These calculated values have been blurred a little, so none is exact.

Next is diffusion of interstitial Cr in La₂O₃ (P3̄m1, hexagonal, +3 charge state, unpaired electrons: 3) (remark: The lowest form's or the saddle's largest moves, in the smaller cell and then in HSE06, add up to over 0.8 Å, so HSE06's value is less sure), where approximate r2SCAN meta-GGA puts the upper bound on the migration barrier (in all three dimensions) at about 3.0 eV.
Using approximate r2SCAN meta-GGA, we find that the upper bound on the migration barrier (in all three dimensions) for diffusion of interstitial Pt in SiO₂ (P3₂21, α-quartz, +2 charge state) is about 2.44 eV.
Approximate r2SCAN meta-GGA upper bound on the migration barrier (in all three dimensions) for diffusion of interstitial Ti in GaN (P6₃mc, wurtzite, +2 charge state, unpaired electrons: 2) (remark: If the spin changes on the way, to 0 unpaired electrons, the barrier in r2SCAN could be as low as 1.26 eV; If the spin changes on the way, to 0 unpaired electrons, the barrier in HSE06 could be as low as 1.52 eV): about 2.2 eV.
Within approximate r2SCAN meta-GGA, the upper bound on the migration barrier (in all three dimensions) for Ta-vacancy-assisted migration of Ta-site Mo in TaN (P6̄m2, WC-type) comes to about 4.1 eV.
